Surrogate-model predictions

surrogate r2SCAN+rVV10 run on Fm-3m Ir(100) on P213 PdGa(110) finished: work per unit area to separate the interface into two free surfaces = 4.48 J m⁻²
surrogate r2SCAN+rVV10 run on KLaO2(10-14) [R-3m]/SrZn2As2(0001) [P-3m1] junction finished: work per unit area to separate the interface into two free surfaces = 0.84 J m⁻²
surrogate r2SCAN+rVV10 run on PrOI(001) [P4/nmm]/Ge(111) [Fd-3m] junction finished: work per unit area to separate the interface into two free surfaces = 0.24 J m⁻²
surrogate r2SCAN+rVV10 run on Fm-3m Pt(100) on Pmmn TaNi3(010) finished: work per unit area to separate the interface into two free surfaces = 5.28 J m⁻²
surrogate r2SCAN+rVV10 run on Rh(110) [Fm-3m]/MnIr(112) [P4/mmm] junction finished: work per unit area to separate the interface into two free surfaces = 5.77 J m⁻²
surrogate r2SCAN+rVV10 run on TaN(11-20) [P-6m2]/RuAl(100) [Pm-3m] junction finished: work per unit area to separate the interface into two free surfaces = 5.5 J m⁻²
surrogate r2SCAN+rVV10 run on Fm-3m Pt(110) on I23 Bi12GeO20(110) (remark: this method failed a lab check: work of separation) finished: work per unit area to separate the interface into two free surfaces = 1.51 J m⁻²
surrogate r2SCAN+rVV10 run on LaSn3(110) [Pm-3m]/ZnWO4(010) [P2/c] junction (remark: this method failed a lab check: work of separation) finished: work per unit area to separate the interface into two free surfaces = 0.87 J m⁻²